Compound, Symmetry, Method, Effective mass of holes [mₑ]
Ga8PdO12, Pmmn, ML-DFT-r2SCAN, 4.6